Estimated by a model fitted to DFT

MgPd(100) with a Ta2B(001) overlayer; estimated r2SCAN+rVV10; ideal work of separation (W_sep) 3.94 J/m²
SrCaSn(100) with a tetragonal MoO2(100) overlayer; estimated r2SCAN+rVV10 (remark: this method failed a lab check: work of separation); ideal work of separation (W_sep) 1.73 J/m²
Zr2InN(0001) with a CoGa3(111) overlayer; estimated r2SCAN+rVV10; ideal work of separation (W_sep) 3.65 J/m²
P6/mmm CoSn(10-10) on Pnma ZrGe(110); estimated r2SCAN+rVV10; ideal work of separation (W_sep) 2.88 J/m²
CrGeTe3(0001) with a PtAl(100) overlayer; estimated r2SCAN+rVV10 (remark: this method failed a lab check: work of separation); ideal work of separation (W_sep) 0.74 J/m²
P4/mmm TiAl(110) on Pa-3 RuTe2(100); estimated r2SCAN+rVV10 (remark: this method failed a lab check: work of separation); ideal work of separation (W_sep) 1.97 J/m²
Co2Si(001) with a Nb3Si(100) overlayer; estimated r2SCAN+rVV10; ideal work of separation (W_sep) 4.2 J/m²
P4/mmm FePt(101) on I4/mcm Mo2B(101); estimated r2SCAN+rVV10; ideal work of separation (W_sep) 3.84 J/m²